# Properties predicted by machine learning for known or invented materials (not simulated directly)

1. Mg18ZnGa2Ir2 [P-1]: ML-r²SCAN μ_0M 0.025 T
2. R-3m RbLuS2 (10-11) on top of R-3m LiCoO2 (10-14): ML-r2SCAN+rVV10 with HSE06 band edges conduction band offset ΔE_c (positive if lower in LiCoO2) -0.53 eV